Surrogate-model predictions

With ML-HSE06, we obtain for Al on C's site next to Pd on Si's site in 3C-SiC in F-43m (remark: shallow levels aren't counted) a (2+/+) CTL above the VBM of 0.18 eV.
Calculations on Te on O's site next to Zr on Al's site in α-Al2O3 in R-3c with ML-HSE06 yield a binding energy of the complex (> 0 is attractive) for Te_O^0 + Zr_Al^- → (Te_O–Zr_Al)^- of 0.96 eV.